Machine-learning estimates, not calculations

Task: estimate the surrogate r2SCAN+rVV10 result for zircon-type yttrium orthovanadate (100) with a rhombohedral SrNiF6(10-10) overlayer.
Answer: work of separation 0.68 J/m²

Task: estimate the surrogate r2SCAN+rVV10 result for Fm-3m LaS(100) on Pm-3m YPt3(110).
Answer: work of separation 2.89 J/m²